Calculated results with some random noise added

With approximate HSE06, we obtain for the Ga_Al-N_O pair in sapphire (Al2O3) a binding energy (positive if they attract) (Ga_Al(0) + N_O(+3) → Ga_Al–N_O(+3)) of 0.73 eV.

With approximate HSE06, we obtain for Mg on Zn's site next to interstitial Li in wurtzite ZnO (P63mc) a binding energy with the Fermi level at the valence band's top of -0.28 eV.

With approximate HSE06, we obtain for a complex of a Si_In substitution and a fluorine atom at an interstitial site in bixbyite In2O3 (remark: the host may rearrange around Si_In–F_i(+1); Si_In–F_i can rearrange into a lower defect; F_i(+1) can rearrange into a lower defect; F_i can rearrange into a lower defect) a Fermi-level-dependent binding energy at the host's own trapped hole's level of 0.79 eV.

Calculations on In on Ga's site next to Zn on Ga's site in wurtzite GaN with approximate HSE06 yield a binding energy in the neutral charge state of 0.3 eV.

With approximate HSE06, we obtain for a single S atom replacing C in the first coordination shell of the Ga-on-Si substitution in 4H-SiC a binding energy of the neutral pair of 3.15 eV.

With approximate HSE06, we obtain for the O_i-O_i complex in Hf0.5Zr0.5O2 in hafnia's polar orthorhombic form, with Hf and Zr in alternate (001) planes a binding energy, neutral complex from neutral partners of 0.01 eV.

With approximate HSE06, we obtain for La at a site normally held by Hf directly beside a single Y atom replacing Hf in hafnon (HfSiO4) a charge-conserving binding energy for La_Hf(+1) + Y_Hf(-1) → La_Hf–Y_Hf(0) of 0.66 eV.

Calculations on a C atom occupying an O site paired with a Ca_Ga substitution in β-Ga2O3 (C2/m) with approximate HSE06 yield a binding energy in the neutral charge state of 2.3 eV.

With approximate r2SCAN, we obtain for Bi migration by the vacancy mechanism in Si (Fd-3m) (diamond-cubic, on Si's site, paired with a vacancy of Si, charge -1, unpaired electrons: 2) (remark: If the spin changes on the way, to 0 unpaired electrons, the barrier in r2SCAN could be as low as 1.65 eV; If the spin changes on the way, to 0 unpaired electrons, the barrier in HSE06 could be as low as 1.52 eV) a migration barrier (in all three dimensions) of 2.52 eV.

With approximate HSE06, we obtain for N on O's site next to interstitial H in argutite (GeO2) a neutral complex dissociation energy of 3.46 eV.

With approximate HSE06, we obtain for a nearest-neighbor pair of a missing arsenic atom and beryllium in place of one gallium atom in zinc-blende GaAs (F-43m) (remark: v_As can rearrange into a lower defect) a binding energy (positive if they attract) (between neutral defects) of 1.7 eV.

With approximate HSE06, we obtain for F substituting for O next to Sr replacing a Zr atom in monoclinic ZrO2 (remark: the host may rearrange around F_O–Sr_Zr(+2); the host may rearrange around F_O–Sr_Zr(+1)) a +2/+1 thermodynamic level (from VBM) of 0.48 eV.

With approximate HSE06, we obtain for the C_O-C_Si pair in α-quartz SiO2 (P3221) (remark: C_O–C_Si(+4) may not be converged; the host may rearrange around C_O–C_Si(+4)) a defect-pair binding energy for C_O(+2) + C_Si(+1) + h⁺ → C_O–C_Si(+4) of 3.27 eV.

With approximate HSE06, we obtain for the O vacancy directly beside a vacancy on the O sublattice in bixbyite Y2O3 an energy of the +1/0 transition above the valence band top of 4.21 eV.

Calculations on the F_O-V_O pair in cubic Sc2O3 (Ia-3) with approximate HSE06 yield a binding energy (positive if they attract) (F_O(+1) + v_O(+1) → F_O–v_O(+2)) of -0.12 eV.

Calculations on a nearest-neighbor pair of Ta in place of one Hf atom and a La_Hf substitution in monoclinic HfO2 with approximate HSE06 (remark: the host may rearrange around La_Hf–Ta_Hf(+2)) yield a +2/+1 level relative to the VBM of 0.28 eV.

Calculations on the +2 state of Be_i in C (diamond-cubic) with approximate HSE06 yield a migration barrier (in all three dimensions) of 1.52 eV.

With approximate r2SCAN, we obtain for vacancy-assisted Ag on Ti sites (with V_Ti) in rock-salt TiN a migration barrier (in all three dimensions) of 3.31 eV.

Calculations on Ca on Al's site next to Li on Al's site in wurtzite AlN with approximate HSE06 (remark: the host may rearrange around Ca_Al–Li_Al(+2)) yield an energy gain upon Ca_Al(+1) + Li_Al(+1) → Ca_Al–Li_Al(+2) of 0.89 eV.

Calculations on Mg on Cu's site next to a vacancy of O in cuprite Cu2O with approximate HSE06 (remark: Mg_Cu–v_O(0) has rearranged away from the named sites) yield a binding energy of the 0 complex of 0.11 eV.

With approximate r2SCAN, we obtain for the +2 state of Mo on interstitial sites in BN (F-43m) (zinc-blende) an activation energy for migration (in all three dimensions) of 1.65 eV.

Calculations on a single H interstitial in the first coordination shell of one H atom in an interstitial position in periclase (MgO) with approximate HSE06 yield a distance of the +2/0 level below the conduction band of 2.9 eV.

Calculations on the Al_Ag–V_Ag complex in Ag (fcc) with approximate r2SCAN yield a migration barrier (in all three dimensions) of 0.52 eV.

Calculations on one N atom in place of a host S atom directly beside substitutional C on the S site in bulk 2H-WS2 with approximate HSE06 yield a binding energy of the neutral pair of -0.05 eV.

Calculations on one Te atom in place of a host As atom directly beside the C_As substitutional defect in zinc-blende AlAs (F-43m) with approximate HSE06 yield a defect-pair binding energy for C_As(-1) + Te_As(+1) → C_As–Te_As(0) of 0.16 eV.

With approximate HSE06, we obtain for the V_O-V_Ti complex in tetragonal SrTiO3 (remark: sensitive to the host's soft mode; the perfect host can distort, which the reference lacks; the host may rearrange around v_O–v_Ti(+2); a lower state of v_O–v_Ti(+2) may be missing; the host may rearrange around v_O–v_Ti(+1)) a +2/+1 level below the conduction band minimum of 2.7 eV.

Calculations on the +3 state of interstitially diffusing Cr in fluorite CaF2 (unpaired electrons: 3) with approximate r2SCAN yield a migration barrier (in all three dimensions) of 1.82 eV.

With approximate HSE06, we obtain for diffusing C interstitials in charge state +4 in TiO2 (anatase) a rate-limiting migration barrier (in all three dimensions) of 1.51 eV.

Calculations on C on S's site next to P on S's site in bulk 2H-MoS2 with approximate HSE06 yield a binding energy at E_F = the valence band's top of 0.72 eV.

Calculations on Ar on interstitial sites with charge 0 in Ge (Fd-3m) (diamond-cubic) with approximate r2SCAN yield a hopping barrier for long-range diffusion (in all three dimensions) of 1.04 eV.

With approximate HSE06, we obtain for the nearest-neighbour pair of substitutional Li on the Zn site and an empty Zn lattice site in InGaZnO4 (P2/m) (an ordered alloy) (remark: the host may rearrange around Li_Zn–v_Zn(0); the host may rearrange around v_Zn(0)) a neutral-state association energy of 1.52 eV.